Estimates for ideal, clean interfaces

BaF2(111)/RbLaSe2(0001) by ML-r2SCAN+rVV10 → work of separation 0.19 J/m²